{"formula": "amorphous Fe68Nb17B15", "xc": "ML-DFT-r2SCAN", "remark": "a learned potential made the glass", "energy of formation ΔE_f [eV atom⁻¹]": 0.06}
{"formula": "Ba2Cd6W3S17", "sg": "P21/m", "xc": "ML-DFT-HSE06", "electronic part of the relative permittivity (ε_el)": 5.47}
{"formula": "junction between Zn0.25Cd0.5Mg0.25Te and Hg0.6875Zn0.3125Te grown on CdTe(001)", "xc": "ML-HSE06 with spin–orbit coupling", "remark": "this method failed a lab check", "conduction band offset E_c(second layer) − E_c(first layer) [eV]": -1.01}
{"formula": "SrZr(PO4)2", "sg": "P-1", "case": "Tb on the Sr site", "xc": "ML-DFT-HSE06", "remark": "further charges may be stable; 4f levels left out", "(+/0) donor level above the valence band [eV]": 5.03}
{"formula": "Re3TcC2", "sg": "Pmn21", "xc": "ML-DFT-r2SCAN", "K_0 [GPa]": 367}
{"formula": "Sr14Al7NiGeO31", "sg": "P21/c", "xc": "ML-r2SCAN+U", "average electron effective mass [m₀]": 12.6}
{"formula": "CsPdPaSe3", "sg": "P21/m", "xc": "ML-DFT-HSE06", "estimated electronic band gap [eV]": 0.76}
{"formula": "MnVO4·H2O", "sg": "C2/c", "xc": "ML-r2SCAN+U", "formation energy from the elements [eV atom⁻¹]": -1.81}
{"formula": "Li2MgGeTe4", "sg": "I-4", "case": "neutral Te vacancy, Te-rich", "xc": "ML-r2SCAN+rVV10", "defect formation enthalpy ΔH_f [eV]": 1.92}
{"formula": "dicalcium nitride/silicon(111) interface, with Mo segregated at the interface", "xc": "ML-DFT-r2SCAN", "interfacial energy σ [J m⁻²]": 0.10}
{"formula": "amorphous As12Se69S19", "xc": "ML-DFT-r2SCAN", "remark": "a learned potential made the glass", "static relative permittivity ε_r": 7.9}
{"formula": "junction between Al0.9375Ga0.0625As0.375Sb0.625 and In0.0625Ga0.9375Sb grown on InAs(001)", "xc": "ML-HSE06 with spin–orbit coupling", "remark": "this method failed a lab check", "valence band offset E_v(first layer) − E_v(second layer) [eV]": -0.59}